Surrogate-model predictions for possibly hypothetical materials:

ML-r2SCAN+rVV10 run on AlBr2Cl (Amm2) finished: total magnetic moment per atom = 0.000 μ_B/atom
ML-HSE06 hybrid DFT run on Al2DySmO6 (Pmn21) (remark: 4f levels left out) finished: predicted smallest direct gap = 7.07 eV
ML-r2SCAN meta-GGA run on Co2Hf2Ge (C2/c) finished: volume per atom = 15.4 A^3/atom
ML-r2SCAN shifted to the HSE06 gap run on K2HfF6 (P-3m1) finished: birefringence in the long-wavelength limit = 0.0166
ML-r2SCAN meta-GGA run on SrMg6Si2 (P4/mmm) finished: stiffness coefficient c44 = 43.3 GPa
ML-r2SCAN meta-GGA run on Ni3FeGa2Zn8Pa3 (P-6m2) finished: volume per atom = 15.8 A^3/atom
ML-r2SCAN meta-GGA run on K2Ga3Cu4 (Fmmm) finished: density of states at the Fermi energy = 0.352 per eV per atom
ML-r2SCAN+rVV10 shifted to the HSE06 gap run on ordered InSb0.5P0.5 (P-4m2) finished: refractive index along the c axis at 589 nm = 3.93
ML-r2SCAN meta-GGA run on PtLiCsF6 (P312) finished: valence-band separation E_v1 − E_v2 = 0.006 eV
ML-r2SCAN meta-GGA run on Fe2NbMn (P6mm) finished: reflectivity for light of wavelength 450 nm = 56.7 %
ML-r2SCAN+rVV10 run on Ga7SnBi2 (P-1) finished: ρ × λ (worst axis) = 18.1 ×10⁻¹⁶ Ω m²
ML-r2SCAN meta-GGA run on AlYLa2S6 (P21/c) finished: band gap pressure coefficient = 0 meV/GPa
ML-r2SCAN with spin–orbit coupling run on AlF3 (P42/mnm) finished: spin-orbit-induced spin splitting in the conduction band = 0.0 meV
ML-r2SCAN meta-GGA run on Sn2Cu2ScCoY2 (P3m1) (remark: probably metallic, and in good metals electrons carry most of the heat) finished: κ_L,min = 0.755 W/(m·K)
ML-r2SCAN meta-GGA run on Ca4Ir (I41/amd) finished: spin polarization of the current = -6 %
ML-r2SCAN meta-GGA run on ordered AcMnTe1.2Se1.8 (P63mc) finished: spin polarization of the current = 99 %
ML-r2SCAN+rVV10 run on film of HfSi(001) on TaBO4(110) finished: shortest interatomic distance across the interface = 1.93 Å
ML-r2SCAN+rVV10 run on Ca4Sb2N (I4/mmm) finished: stiffness coefficient c33 = 91 GPa
ML-r2SCAN+rVV10 shifted to the HSE06 gap run on KAcSeS (R3m) finished: birefringence in the long-wavelength limit = 0.095
ML-r2SCAN+rVV10 run on P63/mmc Ti3Al(10-10) on Fd-3m LiGa(111) finished: Φ(Ti3Al) − Φ(LiGa) = 0.52 eV
ML-DD-RSH-CAM run on MgCu2SiTeSe3 (Cm), substitutional vanadium impurity at the Mg site (remark: further charges may be stable) finished: donor ionization energy (+1/0) = 1.60 eV
ML-r2SCAN meta-GGA run on Pt2Pb2Co (I4/mmm) finished: shear wave velocity = 1.38 km/s
ML-r2SCAN+U run on Mn4(Zn4O13)(ZnO4)(Zn2O7) (P-1) finished: magnetization = 0.019 T
ML-r2SCAN shifted to the HSE06 gap run on NaLi3In2As2C2O14 (C2/m) finished: birefringence Δn at 589 nm = 0.066
ML-r2SCAN meta-GGA run on CaSn(SO4)3 (R3c) finished: largest thin-film piezoelectric coefficient e_31,f = 0.232 C/m²
ML-HSE06 hybrid DFT run on Ba3P2O2Se6 (P-3) finished: volume per atom = 28.4 A^3/atom
ML-r2SCAN meta-GGA run on Cu2In4Cd3Mg2Y9 (R3) finished: atomisation energy per atom = 3.45 eV per atom
ML-r2SCAN meta-GGA run on Re3Sr5O15F (P63cm) finished: Debye temperature = 310 K
ML-r2SCAN meta-GGA run on Ga4Pd6Ba (P-6m2) finished: C_abs/V of a small sphere in water (400–700 nm) = 19.2 μm²/μm³
ML-r2SCAN+rVV10 shifted to the HSE06 gap run on RbSrS2 (P1) finished: direct optical absorption coefficient α at λ = 589 nm = 0.0 per μm
ML-r2SCAN+rVV10 run on CaSAuSe3 (P21/m) finished: E_coh (SOC) = 3.58 eV per atom
ML-r2SCAN meta-GGA run on CuP3O9 (Cc) finished: universal anisotropy index A^U = 0.40